A fitted model's guesses for possibly hypothetical materials

| Compound | Space group | Functional | Rigidity modulus [GPa] |
|---|---|---|---|
| Rb7Si2NiSn2Pb8 | Pmc21 | ML-r2SCAN+rVV10 | 9.6 |
| CuInZrTe4 | Pc | ML-r²SCAN | 16.0 |
| LuZr2N3 | C2/m | ML-r²SCAN | 169 |
| Mg6InFeSn6Mo6 | Cm | ML-r²SCAN | 49 |